Output of a DFT surrogate for possibly hypothetical materials (not calculations):

| Formula | Symmetry | Case | Method | Remark | Result |
|---|---|---|---|---|---|
| AgLiS | Cmme, #67 | - | ML-r2SCAN | - | average lattice thermal conductivity κ_L at 300 K without isotope scattering (Boltzmann transport equation, r2SCAN) 1.9 W/mK |
| Bi6Mo2O18W | P1, #1 | - | ML-r2SCAN | - | bulk modulus B_0 54 GPa |
| BiTa | I41md, #109 | - | ML-r2SCAN | without LO-TO splitting | ω_max(Γ) 190 cm⁻¹ |
| GdBiTiO6 | P-31c | - | ML-HSE06 | - | predicted E_g 3.3 eV |
| AgBaFSe | P4/nmm, #129 | Mg_Ag defect, at the chemical potential limit most favorable to the defect | ML-r²SCAN with HSE06 band edges | further charges may be stable | defect formation energy at mid-gap 0.9 eV |
| Bi4SSb3 | Pm, #6 | - | ML-r²SCAN+rVV10 | - | modulus of elasticity in shear 14 GPa |
| As2CuRuZr4 | Pm, #6 | - | ML-r2SCAN | - | predicted E_g 0.0 eV |
| Al23GdO48Si6 | Pm, #6 | Va_Gd^{0} defect, Gd-rich growth conditions | ML-r2SCAN | - | defect formation enthalpy ΔH_f 13.6 eV |